Furthermore, rubidium silver bismuth chloride (Rb₂AgBiCl₆) exhibits an ML-estimated band gap energy of 2.20 eV.
Furthermore, barium monohydride (BaH) exhibits an ML-estimated temperature of fusion of 1000 K.